Hf$_{3}$GaSb (1 3 0) surface [Cmcm] by ML-r2SCAN+rVV10 -> surface energy 1.7 J/m2
rhombohedral KErTe$_{2}$(11$\bar{2}$0)/rhombohedral BaGeF$_{6}$(10$\bar{1}$0) heterojunction by ML-r2SCAN+rVV10 with HSE06 band edges (remark: 4f levels left out) -> valence offset (film less substrate) 6.4 eV
CuInO(PO$_{4}$) [Pnma], (1 1 1) face, from the bulk band edges by ML-DFT-HSE06 -> ionization energy 8.0 eV
Zr$_{2}$CuNi$_{2}$B$_{6}$ [Pbam] by ML-DFT-r2SCAN -> bulk modulus 234 GPa
Ti(SeO3)2 [P21/c], N on O's site by ML-DFT-HSE06 (remark: further charges may be stable) -> transition level above valence band (+1/0) 1.4 eV
Cs$_{2}$AgSbBr$_{6}$ [Fm$\bar{3}$m] by ML-r2SCAN+rVV10 -> mean electron mass 0.27 m_e
rock-salt MgO(100)/pyrochlore Gd$_{2}$Sn$_{2}$O$_{7}$(110) heterojunction by ML-r2SCAN+rVV10 with HSE06 band edges (remark: 4f levels left out) -> valence offset (film less substrate) 0.5 eV
amorphous O oxynitride with 40% N by ML-DFT-r2SCAN (remark: a learned potential made the glass) -> formation energy -1.6 eV/atom
Ni(001) on Pd2Si(11−21) (Fe2P structure) by ML-r2SCAN+rVV10 (remark: this method failed a lab check) -> work of separation 3.8 J/m²
KTaO$_{3}$ [C2/m], fluorine on the oxygen site (FO), in the growth that favours it most by ML-r2SCAN with HSE06 band edges (remark: further charges may be stable) -> formation energy with Fermi level in mid gap -1.0 eV
MgSe$_{2}$O$_{5}$ [Pbcn], carbon on the oxygen site (CO) by ML-r2SCAN with HSE06 band edges (remark: further charges may be stable) -> transition level above valence band (0/-1) 2.6 eV
sulvanite-type Cu$_{3}$TaTe$_{4}$, missing tellurium atom (VTe) by ML-DD-RSH-CAM (remark: further charges may be stable) -> transition level above valence band (0/-1) 1.6 eV